A fitted model's guesses:

| Formula | Space group | Functional | Electronic density of states at the Fermi level N(E_F) [per eV per atom] |
|---|---|---|---|
| Au8InSi2 | C2/m | ML-DFT-r2SCAN | 0.262 |
| LaRh | Cmcm | ML-DFT-r2SCAN | 0.282 |
| La5Au4In | P4/mmm | ML-DFT-r2SCAN | 0.75 |
| AlMgRhLi | F-43m | ML-DFT-r2SCAN | 0.364 |
| Ti3VRh2 | P4/mmm | ML-DFT-r2SCAN | 0.664 |
| HfV2Co2Ni3 | R3m | ML-DFT-r2SCAN | 0.74 |
| La7Y10In6Si3Ag | P6_3/mcm | ML-DFT-r2SCAN | 0.629 |
| IrSn3Se2 | I4/mmm | ML-r²SCAN+rVV10 | 0.311 |
| Cu2Zn | I4/mmm | ML-DFT-r2SCAN | 0.273 |
| Li6CaMg5 | Pbca | ML-DFT-r2SCAN | 0.488 |
| Mn2CuTe9Pd6 | P2_1/m | ML-r²SCAN+rVV10 | 0.456 |
| La3Cu2Ge3 | Cmcm | ML-DFT-r2SCAN | 0.504 |
| Ti3IrNb2 | C2/c | ML-DFT-r2SCAN | 1.03 |
| Sc5Al2As | I4/mcm | ML-DFT-r2SCAN | 0.75 |
| Mg4Pt3Zn | P4/mmm | ML-DFT-r2SCAN | 0.282 |
| Sr2AuCu3Ga4 | P-4m2 | ML-DFT-r2SCAN | 0.442 |
| Sc5NbGe6 | Immm | ML-DFT-r2SCAN | 0.458 |
| Y4AgGe3 | P4/mmm | ML-DFT-r2SCAN | 0.465 |
| Ir8MgSb2 | P3m1 | ML-DFT-r2SCAN | 0.532 |
| SrPd2In | P6_3/mmc | ML-DFT-r2SCAN | 0.439 |
| Li3La6Al3Rh2Au2 | C2 | ML-DFT-r2SCAN | 0.75 |
| TaZnNi24Ir6Os2 | Pm | ML-DFT-r2SCAN | 1.00 |
| BaSiBi | P1 | ML-DFT-r2SCAN | 0.231 |
| BaAg2GeBi | Pmm2 | ML-DFT-r2SCAN | 0.325 |
| LiTi2Zn3 | P6_3/mmc | ML-DFT-r2SCAN | 0.392 |
| Pd3AgZn | C2/m | ML-DFT-r2SCAN | 0.333 |
| Co5P | Pmmn | ML-DFT-r2SCAN | 0.73 |
| Sc5Zr4N10 | C2/m | ML-DFT-r2SCAN | 0.111 |
| TiMo3B8 | P6/mmm | ML-DFT-r2SCAN | 0.359 |
| Sr8Re3Sb16Te4Pt9 | P-4m2 | ML-r²SCAN+rVV10 | 0.307 |
| OsTi3Pd12 | P4/mmm | ML-DFT-r2SCAN | 0.431 |
| ScRh2Al | P4/mmm | ML-DFT-r2SCAN | 0.154 |